* BaBi2Nb2(VO4)6 [P21/c]: ML-r2SCAN+U predicted least direct gap 2.79 eV
* triclinic Mg3MoN4 [P1, no. 1]: ML-r²SCAN predicted least direct gap 2.76 eV
* monoclinic SrS2 (strontium disulfide) [C2/c, no. 15]: ML-HSE06 predicted least direct gap 2.83 eV
* orthorhombic Be2Cr2Mo2O13 [Imma, no. 74]: ML-r2SCAN+rVV10 predicted least direct gap 0.94 eV
* Fr2NbI5Br [I4mm]: ML-r2SCAN+rVV10 predicted least direct gap 0.48 eV
* RbKGa2Br8 [R-3]: ML-r2SCAN+rVV10 predicted least direct gap 4.21 eV
* rhombohedral La7O30Ta3W4 [R3, no. 146]: ML-HSE06 predicted least direct gap 4.60 eV
* CoReAsO6 [P42nm]: ML-HSE06 predicted least direct gap 1.77 eV